Estimates for ideal, clean interfaces

Calculations on PrOI(001) with a LiCoO₂(101̄4) overlayer with ML-estimated r2SCAN+rVV10 yield an ideal work of separation (W_sep) of 0.3 J/m².
With ML-estimated r2SCAN+rVV10, we obtain for CuAu(101) with a Hf(0001) overlayer an ideal work of separation (W_sep) of 3.9 J/m².
Calculations on CaPtF₆(011̄2) with a Bi₂Al₄O₉(010) overlayer with ML-estimated r2SCAN+rVV10 yield an ideal work of separation (W_sep) of 0.2 J/m².
With ML-estimated r2SCAN+rVV10, we obtain for an Os(0001)/Co-ended FeSi-structured CoSi(111) stack (remark: this method has passed no lab check, and failed one on pairs that react) a separation work of 4.1 J/m².
With ML-estimated r2SCAN+rVV10, we obtain for Si(100) with a Na(110) overlayer (remark: this method failed a lab check: work of separation) an ideal work of separation (W_sep) of 1.5 J/m².
With ML-estimated r2SCAN+rVV10, we obtain for a Ta(110)/spinel-structured ZnAl₂O₄(001) stack (remark: this method failed a lab check: a work of adhesion's change between two substrates) a separation work of 1.7 J/m².
With ML-estimated r2SCAN+rVV10, we obtain for Fe(110) with a RuB₂(100) overlayer an ideal work of separation (W_sep) of 4.2 J/m².
With ML-estimated r2SCAN+rVV10, we obtain for Ti₂O₃(0001) with a CoPt(101) overlayer an ideal work of separation (W_sep) of 2.7 J/m².
Calculations on CuInSe₂(110) with a NdS(100) overlayer with ML-estimated r2SCAN+rVV10 (remark: this method failed a lab check: work of separation) yield an ideal work of separation (W_sep) of 1 J/m².
With ML-estimated r2SCAN+rVV10, we obtain for La₂Si₂O₇(011) with a NaScO₂(0001) overlayer an ideal work of separation (W_sep) of 1.8 J/m².
With ML-estimated r2SCAN+rVV10, we obtain for CaCN₂(011̄2) with a ZrB₁₂(110) overlayer (remark: this method failed a lab check: work of separation) an ideal work of separation (W_sep) of 1.5 J/m².
With ML-estimated r2SCAN+rVV10, we obtain for Pb(100) with a ScSi(111) overlayer an ideal work of separation (W_sep) of 1.2 J/m².
With ML-estimated r2SCAN+rVV10, we obtain for Rh(110) with a Zr₃Ge(100) overlayer an ideal work of separation (W_sep) of 5.4 J/m².
With ML-estimated r2SCAN+rVV10, we obtain for FeNi₃(110) with a CoGa(111) overlayer an ideal work of separation (W_sep) of 4.7 J/m².
Calculations on Sr₂Ta₂O₇(010) with a BaSrTi₂O₆(100) [perovskite (110)] overlayer with ML-estimated r2SCAN+rVV10 yield an ideal work of separation (W_sep) of 1 J/m².
With ML-estimated r2SCAN+rVV10, we obtain for BaS(100) with a Ta(100) overlayer (remark: this method failed a lab check: work of separation) an ideal work of separation (W_sep) of 1.1 J/m².
With ML-estimated r2SCAN+rVV10, we obtain for a Ta(110)/TaN(101̄1) (ε-TaN type) stack (remark: this method has passed no lab check, and failed one on pairs that react) a separation work of 4.4 J/m².
Calculations on MnTe(0001) with a rhombohedral InSe(0001) overlayer with ML-estimated r2SCAN+rVV10 yield an ideal work of separation (W_sep) of 0.3 J/m².
Calculations on C2/m CoGe(001) on Pm-3m TaIr3(110) with ML-estimated r2SCAN+rVV10 yield an ideal work of separation (W_sep) of 5.1 J/m².
With ML-estimated r2SCAN+rVV10, we obtain for Sr(111) on RhSi(110) (FeSi structure) (remark: this method has passed no lab check, and failed one on pairs that react) a separation work of 2.2 J/m².
With ML-estimated r2SCAN+rVV10, we obtain for Pm-3m LaPb3(100) on Immm LiC(011) (remark: this method failed a lab check: work of separation) an ideal work of separation (W_sep) of 0.8 J/m².
Calculations on MgB₂(101̄1) with a ScPd₃(100) overlayer with ML-estimated r2SCAN+rVV10 yield an ideal work of separation (W_sep) of 3.2 J/m².
With ML-estimated r2SCAN+rVV10, we obtain for Fd-3m LaPt2(110) on P63mc AlN(11-20) (remark: this method failed a lab check: work of separation) an ideal work of separation (W_sep) of 2.1 J/m².
With ML-estimated r2SCAN+rVV10, we obtain for hexagonal CdS(101̄0) with a V₃Sn(111) overlayer (remark: this method failed a lab check: work of separation) an ideal work of separation (W_sep) of 2 J/m².